| compound | space group | case | theory | remark | result |
|---|---|---|---|---|---|
| ZnO | P63mc | interstitial Co | an ML model of the study of a defect (r2SCAN, against HSE06's band edges) | further charges may be stable | energy of formation of the defect with the Fermi energy at the gap centre, in the growth limit that favours it 1.44 eV |
| Ca$_{2}$GaPN$_{4}$ | Pmn2$_{1}$, No. 31 | gallium–calcium anti-site defect pair, charge: 0 | ML-r²SCAN | - | ΔE for site exchange of a nearby atom pair 0.84 eV |
| MnCo$_{12}$Al | P3m1, No. 156 | - | ML-GGA-PBEsol | - | room-temperature resistivity 13.8 μΩ cm |
| a-Ge$_{0.24}$S$_{0.76}$ | - | - | an ML model of a learned potential | - | density ρ 2.27 g/cm3 |
| crystalline HfMoN2 on amorphous SiO2 | - | - | ML-r²SCAN | a learned potential made the glass; this method failed a lab check | EWF 3.40 eV |
| monolayer MoS2 on Cu3Au(111) | - | - | ML-r2SCAN+rVV10 with HSE06 band edges | this method failed a lab check | electron Schottky barrier 0.50 eV |
| Pm-3m ScAl3(111) on P-3m1 MgCl2(0001) | - | - | ML-r2SCAN+rVV10 with HSE06 band edges | this method failed a lab check | electron Schottky barrier 2.11 eV |
| Ti$_{5}$Ge$_{3}$/AlGaN$_{2}$ (0001) metal-semiconductor junction | - | - | ML-r2SCAN with HSE06 band edges | this method failed a lab check | electron Schottky barrier 0.85 eV |
| ordered Li$_{0.5}$Na$_{0.5}$S | I-42d, No. 122 | S$_{\mathrm{Na}}$ | ML-r2SCAN with HSE06 band edges | further charges may be stable | (0/1-) thermodynamic transition level above the valence band edge 1.24 eV |
| C$_{11}$H$_{12}$BrPaO$_{3}$ | P-1, No. 2 | - | ML-r2SCAN+rVV10 | - | E$_{f}$ -0.45 eV atom⁻¹ |
| Ir (111) on a Ti-terminated Ti$_{5}$Si$_{3}$ (0001) substrate | - | - | ML-r2SCAN+rVV10 | this method failed a lab check | interfacial work of separation 5.09 J/m² |
| Ba$_{3}$CoS$_{2}$F | P4/mmm, No. 123 | - | ML-r²SCAN | - | plasma frequency ω$_{p}$ 1.19 eV |